InZr$_{5}$ in P$\bar{6}$2m by ML-r2SCAN meta-GGA → minimum Drude plasma frequency over polarization directions 2.46 eV
Pb$_{4}$S$_{2}$Se$_{3}$Sr$_{4}$Te$_{3}$ in Pc by ML-r2SCAN+rVV10 → phonon free energy F$_{ph}$(1000 K) -526 meV atom⁻¹